Values estimated by a neural network for possibly hypothetical materials (not first-principles results):

1. BaTaF6 (Fdd2, orthorhombic): ML-r2SCAN meta-GGA pressure coefficient of the band gap dE_g/dP 2 meV/GPa
2. anti-ThCr2Si2-type La2BiO2(101)/monoclinic Pd5B2(100): ML-r²SCAN+rVV10 Φ(La2BiO2) − Φ(Pd5B2) -1.6 eV
3. LaSiF7 (P2_1/m, monoclinic): ML-r2SCAN meta-GGA elastic stiffness constant C13 47 GPa
4. Y2Ge3 (Immm, orthorhombic): ML-r2SCAN meta-GGA dip reflectance 49 %
5. Tl2Ag (Fm-3m): ML-r2SCAN meta-GGA volume per atom 27 Å³ per atom
6. Al3C (Cmcm, orthorhombic): ML-r2SCAN meta-GGA intensity reflection coefficient at 450 nm 54 %
7. Al2Co2In (C2/m, monoclinic): ML-r2SCAN meta-GGA hyperbolic spectral bandwidth Δ(ħω) 0.00 eV
8. InMoBiO6 (P-31c, trigonal): ML-r²SCAN with spin–orbit coupling r2SCAN E_g w/ SOC 1.0 eV
9. Li2ZnAl (Pmm2, orthorhombic): ML-r2SCAN meta-GGA magnetic moment per atom 0.00 Bohr magnetons per atom
10. Pt2AuSi4 (C2/m): ML-r2SCAN meta-GGA LSPR quality factor −ε′/ε″ (λ = 633 nm) 0.1
11. Sc(NF3)Cl3 (P-1, triclinic): ML-r²SCAN+rVV10 frequency of the highest longitudinal optical (LO) mode at the Γ point 1816 cm^-1
12. Mn2Pd2NiRhSn2 (R3m, rhombohedral): ML-r2SCAN meta-GGA magnetic moment per atom 1.13 Bohr magnetons per atom
13. NiPt3Ge4 (P-3m1, trigonal): ML-GGA-PBEsol Young's modulus E 138 GPa
14. LiBaBeO(BO3) (P31c, trigonal): ML-r2SCAN meta-GGA estimated dE_g^dir/d ln V -3.7 eV
15. Pr2Au5Zn5 (Cmmm): ML-r²SCAN+rVV10 minimum plasma frequency 4.0 eV
16. RhPtSn2 (Cmcm): ML-r2SCAN meta-GGA imaginary dielectric function ε_2 (interband only) at 1.25 eV 23